Machine-learning estimates, not calculations

Crystal & Symmetry & System & Theory & Result \\
\hline
diamond-cubic Ge & - & Na-O pair (Na$_\text{i}$–O$_\text{i}$) & surrogate HSE06 & E$_b$ for neutral defects (> 0 is attractive) 0.37 eV \\
bixbyite In2O3 & Ia-3 & Ca on In's site next to Sc on In's site & estimated HSE06 & E$_b$ for Ca$_\text{In}^{-1}$ + Sc$_\text{In}^{0}$ -> (Ca$_\text{In}$–Sc$_\text{In}$)$^{-1}$ (> 0 is attractive) 0.06 eV \\
InGaZnO$_4$ & P2/m & Al-B pair (Al$_\text{Ga}$–B$_\text{In}$), ordered alloy & ML-predicted HSE06 & E$_b$ for Al$_\text{Ga}^{0}$ + B$_\text{In}^{0}$ -> (Al$_\text{Ga}$–B$_\text{In}$)$^{0}$ (> 0 is attractive) 0.03 eV \\
monoclinic HfO$_2$ & - & N-Na pair (N$_\text{O}$–Na$_\text{Hf}$) & ML-HSE06 & E$_b$ for N$_\text{O}^{-1}$ + Na$_\text{Hf}^{-3}$ -> (N$_\text{O}$–Na$_\text{Hf}$)$^{-4}$ (> 0 is attractive) -1.07 eV \\